A machine-learned model estimated all of the following values to approximate the stated functional; they are not calculations or measurements. Some random noise has been added.

Question: For the Ta interstitial adjacent to Sb occupying one Ge site in SiGe, ordered as zinc blende (the real alloy is random), what is the neutral-state binding energy in surrogate HSE06? Answer: 0.38 eV.
For the Pt interstitial trapped by a vacancy whose nearest neighbours include one Be in germanium, surrogate HSE06 gives the trapping energy (energy released when the neutral cluster binds one more neutral interstitial) as about 4.1 eV.
Surrogate HSE06 puts the total vacancy-dopant binding energy for the dopant-decorated vacancy P3AsV in silicon (remark: all defects neutral) at about 6.73 eV.
Question: For a complex of one vacancy and three Ga and one As on adjoining lattice sites in silicon, what is the total binding energy (energy released on assembling the neutral cluster from isolated neutral defects) in surrogate HSE06? Answer: about 5.79 eV.
The table lists the surrogate r2SCAN+rVV10 relaxed separation energy per unit area for an overlayer of Sb(0001) on Nb-ended aluminium diboride-type NbB2(0001) with H at a coverage of 0.86 ML at the buried interface (remark: this method has passed no lab check, and failed one on pairs that react) as 1.41 J/m².
Result for a substitutional Sn atom next to a substitutional Ta atom in Si, surrogate HSE06 level, neutral binding energy (referenced to the two isolated neutral defects, positive if pairing is favoured): about 0.7 eV.
Result for Zn on the Si sublattice at an interface site in the VSi2 (CrSi2 type)/SiGe(001) stack (remark: an idealized interface), surrogate r2SCAN level, interfacial segregation energy (energy at the preferred interface site, taking the semiconductor interior as zero): about -0.9 eV.
The surrogate HSE06 prediction for the total binding energy (neutral cluster relative to all its separate neutral parts, positive if bound) of a dopant-vacancy complex of composition GaSb3V in Ge is about 5.2 eV.
Within surrogate r2SCAN, the segregation energy (best interface site versus semiconductor bulk, negative values favour pile-up) for one Co atom in an interstitial position at an interface site in the amorphous Sc2O3/Si3Ge(001) stack (remark: an idealized interface; a learned potential made the glass) comes to -0.2 eV.
According to surrogate HSE06, the binding energy (drop in energy from two distant neutral defects to one neutral pair) for Cl at a site normally held by O adjacent to the Nb interstitial in CeO2 equals about -0.25 eV.
The surrogate HSE06 functional places the neutral binding energy (referenced to the two isolated neutral defects, positive if pairing is favoured) for interstitial N adjacent to W on the Si sublattice in orthorhombic Si2N2O at 3.4 eV.
Applied to the 1NN complex of an interstitial N atom with substitutional Te on the O site in monoclinic HfO2, surrogate HSE06 gives the defect binding energy (pair and separate parts all uncharged, positive means bound) as 2.45 eV.
